Machine-learning estimates:

ML-r2SCAN run on Y8CSe4S3 (R-3m) finished: worst-axis ρ0λ = 37.4 ×10⁻¹⁶ Ω m²
ML-r2SCAN run on Cu3CoSn2As4 (P-4m2) finished: worst-axis ρ0λ = 37.9 ×10⁻¹⁶ Ω m²
ML-r2SCAN run on Co5Ba6As (Immm) finished: worst-axis ρ0λ = 185 ×10⁻¹⁶ Ω m²
ML-r2SCAN run on Pt4FeV3BeTa3 (Pm) finished: worst-axis ρ0λ = 33.6 ×10⁻¹⁶ Ω m²
ML-r2SCAN run on Rh3Ag3Co5La9 (Pmm2) finished: worst-axis ρ0λ = 64 ×10⁻¹⁶ Ω m²
ML-r2SCAN run on Ag8ZnAl2Mg2 (Pmmn) finished: worst-axis ρ0λ = 13.7 ×10⁻¹⁶ Ω m²
ML-r2SCAN run on TiOs2Pt6 (R3m) finished: worst-axis ρ0λ = 18.8 ×10⁻¹⁶ Ω m²
ML-r2SCAN run on AlPt8La3 (R3m) finished: worst-axis ρ0λ = 23.5 ×10⁻¹⁶ Ω m²